InY7O12 in C2/c, Zr on Y's site; ML-DD-RSH-CAM (remark: further charges may be stable); trap level Et − Ev (-1/0) 6.04 eV